Read every value below as a machine-learned estimate of what the stated method would give, not as a calculation or measurement. Some random noise has been added.

System: Ba occupying one Si site paired with interstitial vanadium at nearest-neighbour distance in hafnon, HfSiO4; functional: ML-estimated HSE06; complex binding energy (sum of the two neutral formation energies minus that of the neutral pair): about 7.9 eV.
The ML-estimated r2SCAN result for the segregation energy (negative when the best interface site is more stable than a site inside the semiconductor) of the As-on-Ge substitution at the boundary between Ge(110) and a film of Sb (arsenic type) (remark: an idealized interface) is -0.85 eV.
In ML-estimated r2SCAN+rVV10, the relaxed work of separation (impurity left on the energetically preferred surface) associated with the interface between TiAl(101) and Ti-ended Mn5Si3-type Ti5Si3(0001) containing 3.1 atoms of N per square nanometre (remark: this method has passed no lab check, and failed one on pairs that react) is 3.02 J/m².
For the neutral-pair binding energy for bulk hexagonal BN containing Be occupying one B site and an extra Ru atom between lattice sites as nearest neighbours, the ML-estimated HSE06 value is 4.7 eV.
The entry for an interface holding H at 11.2 atoms per nm² between Ni(001) and LiGaO2(010) (β-NaFeO2 structure) (remark: this method failed a lab check: a work of adhesion's change between two substrates) records the ML-estimated r2SCAN+rVV10 work of separation as 1.30 J/m2.
For a system consisting of the Au(001)/baddeleyite-type HfO2(111) interface with 4.1 atoms/nm² of S (remark: this method failed a lab check: a work of adhesion's change between two substrates), the ML-estimated r2SCAN+rVV10 relaxed separation energy per unit area is 0.61 J/m².
Checked the ML-estimated r2SCAN segregation energy (best interface site versus semiconductor bulk, negative values favour pile-up) for interstitial Ag at an interface site in the CoSi2 (fluorite type)/Si(110) stack (remark: an idealized interface) and got -1.42 eV.
The short answer is that the ML-estimated r2SCAN+rVV10 work of adhesion (energy per area to part the interface into relaxed surfaces, leaving the impurity where the energy is lower) for δ-MoN-type MoN(10-11) coated with Rh(111), with F at 12.4 atoms per nm² at the boundary (remark: this method has passed no lab check, and failed one on pairs that react) is 1.14 J/m².
For a system consisting of the 1NN complex of Si substituting for Ge with one Ba atom in place of a host Ge atom in germanium, the ML-estimated HSE06 association energy (energy released on pairing, with all species neutral) is -0.2 eV.
Estimated binding energy (drop in energy from two distant neutral defects to one neutral pair) for the nearest-neighbour configuration of a single Nb interstitial and one Ag atom in place of a host Ga atom in β-Ga2O3 (ML-estimated HSE06): about 6.1 eV.
Estimated complex binding energy (sum of the two neutral formation energies minus that of the neutral pair) for a single Li atom replacing Si and Zr occupying one Ge site side by side in SiGe (ML-estimated HSE06): 2.37 eV.
Within ML-estimated r2SCAN, the segregation energy (final minus initial energy as the dopant leaves the semiconductor interior for the best interface site) for Y3Au2 (relaxed from COD 2018283) on SiGe(001) with one Zn atom in an interstitial position at the interface (remark: an idealized interface) comes to about -2.33 eV.
We consider the CuPd(110)/Mo2N(001) (anti-anatase structure) interface with 9.7 atoms/nm² of H (remark: not checked against measurements), for which the ML-estimated r2SCAN interfacial work of separation is 2.1 J/m2.
